Estimates, from a fitted model

compound | ML-estimated band gap [electron volts]
Bi3AgSiS7 | 1.37
Sc0.3Y0.7N | 1.48
BeSe0.9S0.1 | 3.88
HfS1.52Te0.48 | 1.07
Cs3Sb0.1As0.9 | 0.92
Sr4Si3S9Cl2 | 3.73
Cs3Ge2Sb3Te6Se2 | 0.88
Cs2LuAgCl6 | 5.42
In0.1Sn0.9Te | 0.26
Ag2S4SiCd | 2.72
YV(TeS4)2 | 1.28
Ti0.92Gd0.08O2 | 3.28
Sr2CdSeO6 | 3.76
K4Fe3Se2Br20 | 1.80
Cs2WCl3.18O2.82 | 3.90
Sc0.8Fe0.2CuCa0.01O2 | 2.93
AsO0.02S0.98I | 2.03
Sr3Gd2(AsS4)4 | 2.40
CsHf2SbO7 | 4.61
PrIn3S5.7Se0.3 | 1.27
BaAu1.92Mn0.08F8 | 3.02
Cu3Bi5.76Sb0.24Se10Pt | 0.46
Ag0.65Bi0.45I1.94Br0.06 | 1.62
Nb7As3O19 | 2.25